Estimated by a model fitted to DFT

Q: What does estimated HSE06 give for the Fe–Li complex (Fe_i–Li_i) in monoclinic hafnium(IV) oxide?
A: The binding energy (positive if they attract) (Fe_i(+1) + Li_i(+1) → Fe_i–Li_i(+2)) is -0.13 eV.

Task: estimate the ML-estimated r²SCAN result for Cl migration by the vacancy mechanism in SiC (space group P63mc) (4H, on C's site, paired with a vacancy of C, charge -2).
Answer: migration barrier 3.93 eV